Machine-learning estimates, not calculations

Within surrogate r2SCAN+rVV10, hexagonal Mo2GaC(0001)/cubic Na2S(111) (remark: this method failed a lab check: work of separation) is found to have an interface separation energy of 1 J/m2.